# Machine-learning estimates for real and hypothetical materials

Q: What does ML-r2SCAN+rVV10 with HSE06 band edges give for the CuAu(101)/CeO2(111) (fluorite structure) interface?
A: The Schottky barrier Φ_n is 0.86 eV.

Q: What does ML-r2SCAN+rVV10 with HSE06 band edges give for the Sb(0001)/PbO(001) (litharge structure) interface?
A: The Schottky barrier Φ_n is 1.26 eV.

Task: estimate the ML-r2SCAN+rVV10 with HSE06 band edges result for the Rh(111)/Ga2O3(0001) (corundum structure) interface.
Answer: Schottky barrier Φ_n 2.14 eV

Task: estimate the ML-r2SCAN+rVV10 with HSE06 band edges result for In(101) on BeAl2O4(101) (olivine structure).
Answer: Schottky barrier Φ_n 4.21 eV

Task: estimate the ML-r2SCAN+rVV10 with HSE06 band edges result for In(101) on AlF3(01−12) (rhombohedral trifluoride structure).
Answer: Schottky barrier Φ_n 1.40 eV

Q: What does ML-r2SCAN+rVV10 with HSE06 band edges give for the Hf(0001)/Si3N4(10−10) (α-silicon nitride structure) interface?
A: The Schottky barrier Φ_n is 3.27 eV.

Q: What does ML-r2SCAN+rVV10 with HSE06 band edges give for the NiAl(110)/CaF2(110) (fluorite structure) interface?
A: The Schottky barrier Φ_n is 3.53 eV.

Task: estimate the ML-r2SCAN+rVV10 with HSE06 band edges result for the Ni(111)/MgAl2O4(001) (spinel structure) interface.
Answer: Schottky barrier Φ_n 3.33 eV

Q: What does ML-r2SCAN+rVV10 with HSE06 band edges give for the CuPd(110)/Li2CO3(001) (zabuyelite structure) interface?
A: The Schottky barrier Φ_n is 4.22 eV.

Task: estimate the ML-r2SCAN+rVV10 with HSE06 band edges result for the In(101)/NaCl(001) (rock salt structure) interface.
Answer: Schottky barrier Φ_n 2.71 eV

Q: What does ML-r2SCAN+rVV10 with HSE06 band edges give for Ir(001) on AlPO4(10−12) (berlinite structure)?
A: The Schottky barrier Φ_n is 3.45 eV.

Task: estimate the ML-r2SCAN+rVV10 with HSE06 band edges result for W(110) on BaF2(111) (fluorite structure).
Answer: Schottky barrier Φ_n 2.89 eV

Task: estimate the ML-r2SCAN+rVV10 with HSE06 band edges result for the Nb(110)/GeO2(110) (rutile structure) interface.
Answer: Schottky barrier Φ_n 0.49 eV

Task: estimate the ML-r2SCAN+rVV10 with HSE06 band edges result for the CoAl(110)/SrF2(110) (fluorite structure) interface.
Answer: Schottky barrier Φ_n 3.42 eV

Task: estimate the ML-r2SCAN+rVV10 with HSE06 band edges result for the Ir(001)/BaO(001) (rock salt structure) interface.
Answer: Schottky barrier Φ_n 1.61 eV

Task: estimate the ML-r2SCAN+rVV10 with HSE06 band edges result for the RuAl(110)/TiO2-terminated BaTiO3(001) (cubic perovskite structure) interface.
Answer: Schottky barrier Φ_n 0.11 eV

Q: What does ML-r2SCAN+rVV10 with HSE06 band edges give for Hf(0001) on Li2SiO3(100) (lithium metasilicate structure)?
A: The Schottky barrier Φ_n is 1.98 eV.

Task: estimate the ML-r2SCAN+rVV10 with HSE06 band edges result for the TiAl(101)/KBr(110) (rock salt structure) interface.
Answer: Schottky barrier Φ_n 1.38 eV

Q: What does ML-r2SCAN+rVV10 with HSE06 band edges give for the Mo(110)/TiO2-terminated SrTiO3(001) (cubic perovskite structure) interface?
A: The Schottky barrier Φ_n is 0.12 eV.

Q: What does ML-r2SCAN+rVV10 with HSE06 band edges give for the Pd(111)/Sr2TiO4(001) (K2NiF4 structure) interface?
A: The Schottky barrier Φ_n is 1.48 eV.

Q: What does ML-r2SCAN+rVV10 with HSE06 band edges give for Ru(0001) on HfGeO4(001) (scheelite structure)?
A: The Schottky barrier Φ_n is 2.24 eV.

Q: What does ML-r2SCAN+rVV10 with HSE06 band edges give for the Sb(0001)/Sr2TiO4(001) (K2NiF4 structure) interface?
A: The Schottky barrier Φ_n is 2.38 eV.

Q: What does ML-r2SCAN+rVV10 with HSE06 band edges give for the Au(111)/LaAlO3(11−20) (rhombohedral perovskite structure) interface?
A: The Schottky barrier Φ_n is 2.12 eV.

Q: What does ML-r2SCAN+rVV10 with HSE06 band edges give for Ni(001) on Ga2O3(11−20) (corundum structure)?
A: The Schottky barrier Φ_n is 0.88 eV.

Q: What does ML-r2SCAN+rVV10 with HSE06 band edges give for Ti(0001) on Ti-ended CaTiO3(010) (orthorhombic perovskite structure)?
A: The Schottky barrier Φ_n is 0.20 eV.

Task: estimate the ML-r2SCAN+rVV10 with HSE06 band edges result for the CuPd(110)/SiO2(110) (rutile structure) interface.
Answer: Schottky barrier Φ_n 3.72 eV

Task: estimate the ML-r2SCAN+rVV10 with HSE06 band edges result for the Mo(110)/CaF2(111) (fluorite structure) interface.
Answer: Schottky barrier Φ_n 3.23 eV

Q: What does ML-r2SCAN+rVV10 with HSE06 band edges give for Ir(111) on TiO2-ended SrTiO3(001) (cubic perovskite structure)?
A: The Schottky barrier Φ_n is 0.64 eV.

Task: estimate the ML-r2SCAN+rVV10 with HSE06 band edges result for In(101) on Sb2O3(100) (valentinite structure).
Answer: Schottky barrier Φ_n 0.96 eV

Q: What does ML-r2SCAN+rVV10 with HSE06 band edges give for Rh(001) on AlN(11−20) (wurtzite structure)?
A: The Schottky barrier Φ_n is 3.32 eV.

Task: estimate the ML-r2SCAN+rVV10 with HSE06 band edges result for CuZn(110) on LiF(110) (rock salt structure).
Answer: Schottky barrier Φ_n 5.93 eV

Task: estimate the ML-r2SCAN+rVV10 with HSE06 band edges result for the Ni(111)/ZnGa2O4(001) (spinel structure) interface.
Answer: Schottky barrier Φ_n 1.24 eV